We used a machine-learned model to estimate what the named method would give for every value below; these are not calculations or measurements. Some random noise has been added.

Estimated binding energy (positive if they attract) (between neutral defects) for Va_Te-Sc_i in zinc-blende cadmium telluride (F-43m) (ML-estimated HSE06): 1.3 eV.
ML-estimated HSE06 puts the Eb for neutral pair from neutral constituents (positive means attraction) for the vacancy-palladium pair (V_C–Pd_i) in 4H-SiC at 6.43 eV.
Our ML-estimated HSE06 estimate of the binding energy of the complex (isolated defects minus complex) for neutral pair from neutral constituents for a ruthenium–molybdenum defect pair (Ru_{i}–Mo_{i}) in HfSiO4 (hafnium(IV) silicate) (#141) is 1.2 eV.
Entry for an O interstitial complexed with a Sb-for-Zn substitution in wurtzite zinc oxide: ML-estimated HSE06 association energy (neutral defects, > 0 is attractive) = about 3.16 eV.
What does ML-estimated HSE06 give for the binding energy (positive if they attract) (between neutral defects) of Pt on Cd's site next to S on Te's site in zinc-blende CdTe (F-43m)? 0.00 eV.
For the complex formed by a H interstitial and P incorporated on the O sublattice (H_i–P_O) in ordered Hf0.5Zr0.5O2 (Pc, ordered arrangement of the alloy atoms), the complex binding energy for neutral defects (positive if bound) expected from ML-estimated HSE06 is 2.7 eV.
We consider interstitial C next to interstitial Ta in 2H-WS2 (P63/mmc), for which the ML-estimated HSE06 complex binding energy (neutral pair from neutral constituents, > 0 is attractive) is 2.2 eV.
We consider the Cr_{Ti}-V_{O} complex in anatase titanium(IV) oxide, for which the ML-estimated HSE06 pairing energy (positive = bound) for neutral defects is 1.7 eV.
Based on ML-estimated HSE06, the binding energy (positive if they attract) (between neutral defects) for the Al vacancy adjacent to Pd at an interstitial site in wurtzite AlN (P63mc) is estimated at about 8.68 eV.
The table lists the ML-estimated HSE06 E_bind (isolated defects minus complex) for neutral pair from neutral constituents for Cl on S's site next to Ni on Zn's site in zinc-blende ZnS (F-43m) as 1.5 eV.
Within the ML-estimated HSE06 approximation, the binding energy E_b (neutral pair from neutral constituents, energy cost of separating the pair) for a S–Au defect pair (S_{i}–Au_{Zr}) in zircon-type ZrSiO4 takes the value about 3.3 eV.
The pair binding energy for neutral pair from neutral constituents (isolated defects minus complex) obtained with ML-estimated HSE06 for the H_{i}–As_{Se} pair in cubic zinc monoselenide is 3.1 eV.
Estimated complex binding energy (sum of the two neutral formation energies minus that of the neutral pair) for a defect pair in 1L WS2 with a single nitrogen adatom next to one scandium atom adsorbed on the sheet (ML-estimated HSE06): 4.8 eV.
The short answer is that the ML-estimated HSE06 pair binding energy (energy released on pairing) for neutral pair from neutral constituents for B on Cd's site next to Li on Cd's site in zinc-blende CdTe (F-43m) is about 1.5 eV.
